Compound; Symmetry; System; Theory; Remark; Result
Hf₀.₇₂Si₀.₂₈O₁.₃₁N₀.₄₆ glass; -; -; ML-r2SCAN with HSE06's shift; "a learned potential made the glass; this method failed a lab check"; estimated E_Tauc 4.09 eV
SrMn₃Co₃As₃F₄; P2₁/m; -; ML-r²SCAN; -; shear modulus μ 35.8 GPa
Be₄SiGeN₄O₂(11-20) surface; P6₃mc; from the bulk band edges; ML-HSE06; -; VBM depth below vacuum 7.10 eV
Nb₅WOs₂(102) surface; P-4m2; -; ML-r²SCAN; -; specific surface energy 3.11 J m⁻²
AgGa2SbSe2; I-4m2; Sb on Se's site; ML-r2SCAN+rVV10 with HSE06 band edges; further charges may be stable; (0/1−) level relative to the valence band maximum 0.45 eV
In3PO4; P63; Tl on In's site, in the growth that favours it most; ML-r2SCAN with HSE06 band edges; further charges may be stable; defect formation energy E^f for a mid-gap Fermi level 0.25 eV
Sr₃OSe₂; C2/c; -; ML-r2SCANh; -; static dielectric constant ε0 11.8
In₆GeS₅; C2/m; -; ML-r²SCAN; -; intrinsic resistivity at 300 K 53 micro-ohm cm
amorphous Ga9Se60Te31; -; -; ML-r2SCAN+rVV10; a learned potential made the glass; Young's modulus E 17.7 GPa
NaH₂AsO₄; Pna2₁; -; ML-r²SCAN; -; high-frequency relative permittivity 2.43
Ni₂ScTaO₆; R3; T = 300 K; ML-r2SCAN+U; -; κL (isotopically pure) 9.2 W/m·K
In₀.₆₈₇₅Ga₀.₃₁₂₅As₀.₁₈₇₅P₀.₈₁₂₅/GaAs interface on a (001) GaAs substrate; -; -; ML-HSE06 + spin-orbit coupling; this method failed a lab check; band offset CBM(GaAs) − CBM(In₀.₆₈₇₅Ga₀.₃₁₂₅As₀.₁₈₇₅P₀.₈₁₂₅) 0.11 eV
KTaSe₃; Pnma; interstitial potassium diffusion, ion charge: 2, path: the easiest; ML-r2SCAN+rVV10 on a learned potential's paths; -; diffusion barrier 0.33 eV
PdSb₂P(012) surface; P-1; -; an ML model of the study of adsorption in HSE06+D4 (starting from r2SCAN's structures); -; adsorption energy ΔE_H calculated with HSE06+D4 -0.22 eV
Si₀.₇₅Ge₀.₁₅₆₂₅Sn₀.₀₉₃₇₅/In₀.₂₅Al₀.₇₅As₀.₈₁₂₅P₀.₁₈₇₅ interface on a (001) Si₀.₁₂₅Ge₀.₈₇₅ substrate; -; -; ML-HSE06 + spin-orbit coupling; this method failed a lab check; band offset CBM(In₀.₂₅Al₀.₇₅As₀.₈₁₂₅P₀.₁₈₇₅) − CBM(Si₀.₇₅Ge₀.₁₅₆₂₅Sn₀.₀₉₃₇₅) 0.40 eV
LiCuZnGeS₄; I-4; -; ML-r2SCANh; -; static dielectric constant ε0 8.2
72.3SnO₂–13Nb₂O₅–14.7ZnO glass (mol%); -; -; ML-r2SCAN+rVV10; a learned potential made the glass; mass per unit volume 6.02 g cm⁻³
K₂As₃; Fmmm; -; ML-r2SCAN and r2SCAN+rVV10; -; static dielectric constant ε0 8.1
K₂NaUCl₈; P-1; -; ML-r2SCAN+rVV10; -; ΔHf -2.10 eV/atom
Ni₂VO₃(10-10) surface; P-3m1; from the bulk band edges; ML-r2SCAN+U; -; VBM depth below vacuum 4.98 eV
Cu₂MgO₄; Pbcm; -; ML-r²SCAN; -; direction-averaged coefficient of linear thermal expansion (CLTE) at 300 K 9.7 ×10⁻⁶ K⁻¹
YTaCu2; P63/mmc; -; ML-r²SCAN; -; ΔHf 0.00 eV/atom
Pr₂Cu₂O₅; Pbam; -; ML-r2SCAN and HSE06; -; static dielectric constant ε0 22.1
SrNi₃Ga₄(113) surface; P4/mmm; -; ML-r²SCAN; -; electron work function 3.75 eV
Ca₂ZnWO₆; C2/m; -; ML-r2SCAN+rVV10; without LO-TO splitting; highest Γ-point phonon frequency 832 cm⁻¹
RuHf/a-SiO₂ interface; -; -; ML-r²SCAN; "a learned potential made the glass; this method failed a lab check"; effective workfunction Φ_eff 3.82 eV
BaCaNbWO₆; F-43m; -; ML-r2SCAN+U; -; me* 0.72 m0
1L-GaTe contacted by Nb (110); -; -; ML-r2SCAN+rVV10; -; rigid work of separation 1.38 J m⁻²
GaN (000-1) with a HfRh overlayer; -; -; ML-r2SCAN with HSE06 band edges; this method failed a lab check; Schottky barrier height for electrons 0.75 eV
HfO2; Pca21; Si on Hf's site; ML-PBE0; further charges may be stable; (0/1−) level relative to the valence band maximum 5.24 eV
Pt (111) in contact with LaInO₃ (100); -; -; ML-r2SCAN+rVV10 with HSE06 band edges; -; Schottky barrier height for electrons 2.15 eV
In₀.₅Ga₀.₅P/GaAs₀.₅₆₂₅P₀.₄₃₇₅ interface on a (001) GaAs substrate; -; -; ML-HSE06 + spin-orbit coupling; this method failed a lab check; band offset CBM(GaAs₀.₅₆₂₅P₀.₄₃₇₅) − CBM(In₀.₅Ga₀.₅P) 0.08 eV